Neural-network predictions for known or invented materials (not simulated directly).

Task: estimate the ML-r2SCAN result for Sc6MgZn5 in Immm, No. 71.
Answer: reflectivity at 650 nm 52.4 %

Q: What does ML-r2SCAN give for Mn6Zn5Ga in Immm, No. 71?
A: The reflectivity at 650 nm is 53.1 %.

Q: What does ML-r2SCAN+rVV10 give for PtCrSe4 in P-6m2?
A: The reflectivity at 650 nm is 41.9 %.

Q: What does ML-r2SCAN give for Pt2Ag3Au2 in C2/m?
A: The reflectivity at 650 nm is 63.8 %.

Task: estimate the ML-r2SCAN result for Sr4Li in P-1, No. 2.
Answer: reflectivity at 650 nm 73.6 %

Q: What does ML-r2SCAN give for SrPtGa3 in I4mm, No. 107?
A: The reflectivity at 650 nm is 73.2 %.

Task: estimate the ML-r2SCAN result for V6SiP in Pm-3, No. 200.
Answer: reflectivity at 650 nm 61.0 %

Task: estimate the ML-r2SCAN result for MgSc2Ru in P4/mmm, No. 123.
Answer: reflectivity at 650 nm 52.8 %

Task: estimate the ML-r2SCAN result for CaRh6Ge3Si in P-6m2, No. 187.
Answer: reflectivity at 650 nm 54.6 %

Task: estimate the ML-r2SCAN result for HfTaSi2Ge2 in P4/mmm, No. 123.
Answer: reflectivity at 650 nm 49.7 %

Task: estimate the ML-r2SCAN result for IrAuIn4 in P4/mmm, No. 123.
Answer: reflectivity at 650 nm 66.0 %

Q: What does ML-r2SCAN+rVV10 give for SrGeP in P4/nmm, No. 129?
A: The reflectivity at 650 nm is 40.3 %.

Q: What does ML-r2SCAN give for Ti7Co6 in I422, No. 97?
A: The reflectivity at 650 nm is 56.5 %.

Task: estimate the ML-r2SCAN result for SrMn5Al7 in Imm2, No. 44.
Answer: reflectivity at 650 nm 55.3 %

Task: estimate the ML-r2SCAN result for Pr2Ir2In in P4/mbm, No. 127.
Answer: reflectivity at 650 nm 58.6 %

Q: What does ML-r2SCAN give for La4Ni3Ge in Pmm2, No. 25?
A: The reflectivity at 650 nm is 55.1 %.